Estimates, from a fitted model

ML-estimated bandgap [eV]:
CsHo2AsS7 is 2.49
Cs₄GeO₄ is 3.90
FeKI₃ [#139] is 2.46
GaCl₂.₈₅O₀.₁₅ is 5.35
Ga₂Eu₂BaSe₇ is 1.70
Al₀.₂In₀.₈As [#216] is 0.83
K3CrC6O0.06N5.94 is 3.59
Na2SrSiS4 is 4.33